Estimates from a network trained on simulations for known or invented materials.

ML-r²SCAN+rVV10 run on C9H15AgO7Cr (space group P1) finished: shear modulus = 6.9 GPa
ML-r²SCAN run on W9O2B8 (space group C2/m) finished: shear modulus = 181 GPa
ML-r²SCAN+rVV10 run on amorphous 71WO3·22.6Sc2O3·6.5Al2O3 (remark: a learned potential made the glass) finished: elastic modulus = 58 GPa
ML-HSE run on HfS3 (space group Cmcm), N on S's site (remark: further charges may be stable) finished: acceptor level (0/−1) above E_v = 1.03 eV
ML-r²SCAN run on Mg4Ni2Ir (space group R-3m) finished: E_f = -0.17 eV per atom
ML-r²SCAN run on FeH8LiN4 (space group C2/c, #15) finished: estimated band gap = 1.30 eV
ML-r²SCAN run on Al6MoN10W (space group P21/m, #11) finished: bulk modulus B_0 = 187 GPa
ML-HSE run on BiO6Sr2Ta (space group C2/m, #12) (remark: without LO-TO splitting) finished: highest-frequency Γ mode without LO–TO splitting = 780 1/cm
ML-HSE run on CsGaO8W2 (space group C2/m, #12) finished: estimated band gap = 5.94 eV
ML-r²SCAN with HSE06 band edges run on CdAl2Se4 (space group Fd-3m), Al on Cd's site, in the growth that favours it most (remark: further charges may be stable) finished: formation energy for E_F in the middle of the band gap = -0.43 eV
ML-r²SCAN run on Rh2AuSn4 (space group R-3m) finished: estimated band gap = 0.00 eV
ML-r²SCAN run on stack with a mixed oxide of holmium (50%) and zirconium (50%) between amorphous SiO2 and amorphous HfO2 (remark: a learned potential made the glass; this method failed a lab check; the HfO2 is largely crystalline) finished: ΔV_T = -0.209 V